These calculated values have been blurred a little, so none is exact

We ran approximate HSE06 on a complex of a single Ga atom replacing Si and the Ga-on-Si substitution at nearest-neighbour separation in α-quartz SiO2 and found that its binding energy of the pair in charge state 0 is 0.99 eV.
When a complex of the H_i defect and a single Y atom replacing Hf at nearest-neighbour separation in polar orthorhombic HfO2 is calculated with approximate HSE06, the neutral-state association energy is 5.1 eV.
We ran approximate HSE06 on the La_Al substitutional defect and the Cu interstitial side by side in α-Al2O3 and found that its binding energy of the +1 complex is 0.39 eV.
We ran approximate HSE06 on the La-on-Zr substitution directly beside a single O vacancy in monoclinic ZrO2 and found that its complex binding energy, La_Zr(-1) + v_O(-1) → La_Zr–v_O(-2) is 0.42 eV.